1. cesium rubidium magnesium phosphide CsRb₃Mg₄P₁₄ in Cm, (401̄) surface plane: ML-r²SCAN+rVV10 ionization potential 3.59 eV
2. La2BN3 in C2/m, (510) surface: ML-r²SCAN+D4 ionization potential 3.16 eV
3. barium silver selenide BaAg₂Se₂ in I4₁/amd, (100) surface plane: ML-r2SCAN ionization potential 4.98 eV
4. (001) Ag₂TaSbO₆ surface in C2/m: ML-r2SCAN ionization potential 5.61 eV